| Formula | Space group | Method | Result |
|---|---|---|---|
| La2CS | P-4m2 | ML-r²SCAN | elastic constant (C44) 36 GPa |
| Ba4Ta6O19 | I23 | ML-r²SCAN | largest shear d 18 pC/N |
| LiMnPdO₄ | Imma | ML-r2SCAN+U and HSE06 | electronic polarisability 11 Å³ per formula unit |
| YScW₂N₆ | C2/c | ML-r²SCAN | hole polaron mass 1.6 m_e |